# Surrogate-model predictions for materials that may not exist

amorphous Y55Si39Sr6 oxynitride with 12% N; ML-r2SCAN meta-GGA (remark: a learned potential made the glass); predicted gap with tail states 3.77 eV
Cd2NF (Fd-3m); ML-r2SCAN meta-GGA; static dielectric constant 20.7